Output of a DFT surrogate (not calculations)

ML-HSE06 run on BaAgScSe3 (Cmcm) finished: predicted band gap = 1.70 eV
ML-HSE06 run on cubic AgPtIrSb (F-43m) finished: predicted band gap = 0.00 eV
ML-HSE06 run on orthorhombic BaSiO₄H₂ (P2₁2₁2₁) finished: predicted band gap = 6.68 eV
ML-HSE06 run on rhombohedral WBSe₃ (R3m) finished: predicted band gap = 1.74 eV